Properties predicted by machine learning for materials that may not exist.

1. tetragonal lanthanum yttrium protactinium sulfide La2YPaS4 (I-4m2, tetragonal): ML-r2SCAN meta-GGA formation energy from the elements -2.16 eV atom⁻¹